Estimates from a network trained on simulations for possibly hypothetical materials (not calculations):

ML-r²SCAN run on Pa3BrO8 (P1) finished: mean electron mass = 11.4 m_e
ML-r2SCAN+rVV10 run on AcLiSnTeSe₂ (Cmcm, orthorhombic) finished: mean electron mass = 0.43 m_e
ML-r2SCAN+rVV10 run on NaAuI₆ (P1̄, triclinic) finished: mean electron mass = 0.83 m_e
ML-r²SCAN run on Mg2VN3 (I4/m) finished: mean electron mass = 1.20 m_e
ML-r²SCAN run on Mg₄Cu₃Ag₈HgF₂₄ (P2₁/c, monoclinic) finished: mean electron mass = 13.8 m_e
ML-r2SCAN+rVV10 run on C₁₃H₁₆I₂N₄O (Pbca, orthorhombic) finished: mean electron mass = 6.2 m_e
ML-r²SCAN run on Fr6Zn2O5 (C2/m) finished: mean electron mass = 0.31 m_e
ML-r2SCAN+rVV10 run on C₁₂H₁₂BrP (C2/m, monoclinic) finished: mean electron mass = 3.9 m_e
ML-r²SCAN run on Sr₂MnMoO₆ (P2, monoclinic) finished: mean electron mass = 2.39 m_e
ML-r²SCAN run on ScGaP₂ (I4̄2d, tetragonal) finished: mean electron mass = 0.76 m_e
ML-r2SCAN+U run on Sr₂CrAsO₆ (C2, monoclinic) finished: mean electron mass = 0.69 m_e
ML-r2SCAN+rVV10 run on C₁₄H₁₅ClN₂OPd (P2₁/c, monoclinic) finished: mean electron mass = 9.0 m_e